Machine-learning estimates, not calculations

| formula | method | remark | result |
|---|---|---|---|
| Al(111) [Fm-3m]/Zr3AlN(001) [Cmcm] junction | estimated r2SCAN+rVV10 | - | separation work 2.55 J/m² |
| Bi(0001)/orthorhombic perovskite-structured CaSnO3(001) | estimated r2SCAN+rVV10 | this method failed a lab check: a work of adhesion's change between two substrates | ideal work of separation (W_sep) 0.47 J/m² |
| Os(0001)/Hf-terminated orthorhombic perovskite-structured SrHfO3(010) | estimated r2SCAN+rVV10 | this method failed a lab check: a work of adhesion's change between two substrates | ideal work of separation (W_sep) 1.65 J/m² |
| Pt2Ge3(100) [Pnma]/NbRuSb(110) [F-43m] junction | estimated r2SCAN+rVV10 | this method failed a lab check: work of separation | separation work 2.9 J/m² |